Surrogate-model predictions for real and hypothetical materials (not calculations):

crystal, symmetry, system, method, remark, ionization energy [eV]
Zn₂MgO₃(010) surface, "Cc, No. 9", -, ML-r2SCAN, -, 5.8
GeSe₂ (germanium diselenide), "Ibam, No. 72", (110) surface, ML-r2SCAN+rVV10, -, 6.0
AgSmF₄(100) surface, "C2/c, No. 15", -, ML-r2SCAN, 4f levels left out, 6.3
TiO₂ (titanium dioxide), "C2/m, No. 12", (001) surface, ML-r2SCAN+rVV10, -, 7.3
Na2P3, Fmmm, (111) surface, ML-r2SCAN+rVV10, -, 3.5
Ca₂₄Hf₅TiO₃₆(0001) surface, "P3̄, No. 147", -, ML-r2SCAN, -, 4.5
CsAu₃SnSi₂Te₆(101̄0) surface, "P3, No. 143", -, ML-r2SCAN, -, 4.8
Mg₃BeSe₄(100) surface, "P4̄3m, No. 215", -, ML-r2SCAN, -, 6.1